# Neural-network predictions for known or invented materials

crystal, symmetry, system, theory, remark, transition level above valence band (0/-1) [eV]
cubic In3CrO4, "P-43m, no. 215", C replacing O, ML-HSE06, further charges may be stable, 0.49
hexagonal MoSi2, "P6222, no. 180", B replacing Si, ML-r2SCAN with HSE06 band edges, further charges may be stable, 0.00